Formula  Space group  Case  Theory  Remark  Result
Mg$_{4}$Mn$_{5}$Se$_{3}$O$_{18}$  Pmc2$_{1}$  -  ML-r2SCAN+U  -  density 4.18 g/cm³
ThCoSn  P-62m  -  ML-DFT (r2SCAN)  -  resistivity times mean free path 49.1 ×10⁻¹⁶ Ω m²
Hf$_{2}$N$_{2}$Te  Immm  -  ML-hybrid DFT (HSE06)  -  predicted least direct gap 1.99 eV
MgAs$_{2}$  I4$_{1}$22  Te atom occupying an As lattice site, in the growth regime where the defect forms most readily  ML-r2SCAN with HSE06 band edges  further charges may be stable  formation energy with Fermi level at valence band top (charge -1) 3.24 eV
Ag$_{3}$NpTe$_{4}$  P-43m  -  ML-r2SCAN+rVV10  -  mean sound speed 1.143 km/s
Cs$_{2}$LiRhF$_{6}$  Fm-3m  -  ML-hybrid DFT (HSE06)  -  predicted band gap with spin-orbit coupling 4.36 eV
Li$_{2}$EuAl$_{3}$Tl$_{2}$F$_{16}$  R-3m  -  ML-r2SCAN shifted to the HSE06 gap  -  refractive index at 589 nm (along c) 1.51
Ti$_{2}$Ni$_{9}$Sn  P4/mmm  -  ML-DFT (r2SCAN)  -  zero point energy 37.3 meV/atom